Surrogate-model predictions

ML-estimated r²SCAN+rVV10 gives the cubic SrTl(110)/cubic YPt3(100) interface a work of separation (WoS) of 3.15 J/m^2.
ML-estimated r²SCAN+rVV10 predicts that Fm-3m Pt(110) on P21/m TiS3(10-1) (remark: this method failed a lab check: work of separation) has a work of separation (WoS) of 1.99 J/m^2.
ML-estimated r²SCAN+rVV10 predicts that the bct In(110)/cubic Mg2Si(110) interface (remark: this method failed a lab check: work of separation) has a work of separation (WoS) of 0.99 J/m^2.
ML-estimated r²SCAN+rVV10 gives the C15 PrPt2(110)/orthorhombic YCrO3(100) interface (remark: this method failed a lab check: work of separation) a work of separation (WoS) of 2.52 J/m^2.
ML-estimated r²SCAN+rVV10 gives P6/mmm TaB2(0001) on P63/mmc Sm(0001) a work of separation (WoS) of 3.81 J/m^2.
ML-estimated r²SCAN+rVV10 predicts that the tetragonal VNi3(001)/hexagonal Ti(0001) interface has a work of separation (WoS) of 5.5 J/m^2.
ML-estimated r²SCAN+rVV10 predicts that Pm-3m BaMoO3(111) on Fm-3m Co(111) has a work of separation (WoS) of 3.07 J/m^2.
ML-estimated r²SCAN+rVV10 gives the TiSi2(001) [Cmcm]/tetragonal SrAu2O4(112) interface (remark: this method failed a lab check: work of separation) a work of separation (WoS) of 3.41 J/m^2.
ML-estimated r²SCAN+rVV10 predicts that the hexagonal Hf2S(10-12)/hexagonal Hf5Ge3(10-10) interface has a work of separation (WoS) of 3.52 J/m^2.
ML-estimated r²SCAN+rVV10 gives Be(0001) on top of TiAl-terminated Ti3AlN(001) (antiperovskite structure) (remark: this method has passed no lab check, and failed one on pairs that react) an interfacial cleavage energy of 2.88 J/m^2.
ML-estimated r²SCAN+rVV10 predicts that P6/mmm TaB2(10-12) on C2/c CaAl4O7(11-1) (remark: this method failed a lab check: work of separation) has a work of separation (WoS) of 1.91 J/m^2.
ML-estimated r²SCAN+rVV10 predicts that Pm-3m LaCd(110) on Pm-3m ScAl3(111) has a work of separation (WoS) of 1.95 J/m^2.